Q: What does ML-DFT-r2SCAN give for zirconium tetrafluoride (ZrF$_4$) in P2$_1$/c?
A: The predicted band gap with spin-orbit coupling is 6.19 eV.

Task: estimate the ML-DFT-r2SCAN result for osmium disilicide (OsSi$_2$) in Cmce.
Answer: distance to the next valence band 0.222 eV

Q: What does ML-DFT-r2SCAN give for CaPd$_4$Te$_2$ in P4$_2$/mnm?
A: The states at Fermi level is 0.480 per eV per atom.

Q: What does ML-r²SCAN+rVV10 give for Bi$_4$Se$_3$S$_3$ in C222?
A: The electron mass (along c) is 0.61 m_e.